Neural-network predictions for real and hypothetical materials (not first-principles results)

ML-r2SCAN+rVV10 run on 1L WSe2 on a NbS2 electrode finished: unrelaxed W_sep = 0.36 J/m²
ML-r2SCAN and r2SCAN+rVV10 run on TeS2 (R-3m) finished: optical permittivity ε_opt = 14.6
ML-r²SCAN run on CCo2Ti (P4/mmm), (103) facet finished: surface energy = 2.30 J/m²
ML-r²SCAN run on Ag9Au6Ga6Ge4Rb5 (P6/mmm), (11-21) facet finished: E_vac − EF = 3.41 eV
ML-r²SCAN run on B9Cr2P13 (P3m1), temp. 300 K finished: isotopically pure lattice thermal conductivity = 99 W/m·K
ML-r²SCAN run on Ca3MoO6 (C2/c) finished: high-frequency dielectric constant ε∞ (r2SCAN) = 4.17
ML-r2SCAN+rVV10 run on RuSi2Y3 (Pnma), (011) facet finished: surface energy = 1.31 J/m²
ML-r2SCAN+rVV10 run on amorphous Sc59Se24Bi17 (remark: a learned potential made the glass) finished: Young's modulus = 62 GPa
ML-r²SCAN run on a-Al2O3–GaPb interface, with 2 O/nm² at the interface (remark: a learned potential made the glass) finished: rigid work of separation = 1.32 J/m²
ML-HSE06 with spin–orbit coupling run on interface of In0.1875Al0.0625Ga0.75Sb with InAs, pseudomorphic on GaP(110) (remark: this method failed a lab check) finished: valence band offset of In0.1875Al0.0625Ga0.75Sb with respect to InAs = 0.82 eV
ML-HSE06 with spin–orbit coupling run on In0.875Ga0.125As/In0.6875Al0.3125As on GaSb(110) (remark: this method failed a lab check) finished: valence band offset of In0.875Ga0.125As with respect to In0.6875Al0.3125As = 0.10 eV
ML-PBEsol run on Ca2O6PdSc (Pm) finished: estimated energy band gap = 0.00 eV